About these data: all values are estimated by a machine-learned model of the named method and are neither calculated nor measured. Some random noise has been added.

In the ML-HSE description of F$_{O}$-Al$_{i}$ in anatase O$_2$Ti, the binding energy E$_b$ (positive = bound) for neutral defects is -0.4 eV.
Based on ML-HSE, the E<sub>bind</sub> (neutral defects, isolated defects minus complex) for a missing gallium atom adjacent to a palladium interstitial in GaP is estimated at 4.55 eV.
ML-HSE puts the binding energy of the complex (positive means attraction) for neutral pair from neutral constituents for Fe on Al's site next to Mg on Al's site in wurtzite AlN (P63mc) at about 1.4 eV.
The ML-HSE result for the E_bind (> 0 is attractive) for neutral pair from neutral constituents of Nb on Ga's site next to interstitial Fe in zinc-blende GaAs (F-43m) is 1.6 eV.
The ML-HSE functional places the binding energy of the complex (energy cost of separating the pair) for neutral pair from neutral constituents for interstitial Fe next to interstitial Ru in cubic Y2O3 (Ia-3) at 1.09 eV.
Density functional theory with ML-HSE puts the binding energy (positive if they attract) (between neutral defects) for the aluminum-magnesium pair (Al_i–Mg_Al) in theta-Al2O3 at about 6.7 eV.
At the ML-HSE level, the complex binding energy (energy cost of separating the pair) for neutral pair from neutral constituents for the C_i–Ag_Ga pair in gallium monoarsenide is 1.5 eV.
ML-HSE | a vacancy of Mg next to interstitial Ag in MgO (Fm-3m) | Eb (neutral pair from neutral constituents, energy cost of separating the pair) | 10.0 eV
The binding energy (positive if they attract) (between neutral defects) for Sc on Zn's site next to interstitial Na in ZnTe (F-43m), according to ML-HSE, is about 0.44 eV.
Entry for the complex formed by interstitial Mn and a Be substitutional on Zr in HfZrO4 (hafnium zirconate) (No. 7, modeled as an ordered alloy): ML-HSE complex binding energy for neutral defects (positive means attraction) = about 6.02 eV.
The ML-HSE prediction for the complex binding energy (energy cost of separating the pair) for neutral defects of Br_O–Sb_O in tetragonal GeO2 is 1.1 eV.
Note on a defect pair of Ti on the Si site and As on the O site in zircon (ZrSiO$_{4}$): E$_{b}$ (> 0 is attractive) for neutral defects with ML-HSE is 0.21 eV.
The predicted defect-defect binding energy for substitutional hafnium on the Mo site in the first coordination shell of the Mo monovacancy in 1L MoS2 (remark: all defects neutral), using ML-HSE, is 0.5 eV.
ML-HSE binding energy (neutral pair from neutral constituents, positive = bound) for a Cl interstitial paired with a Sr atom occupying an Al lattice site (Cl_i–Sr_Al) in θ-Al2O3: about 2.12 eV.
For F on O's site next to interstitial N in anatase TiO2 (I41/amd), the complex binding energy (positive = bound) for neutral pair from neutral constituents at the ML-HSE level of theory is 1.9 eV.
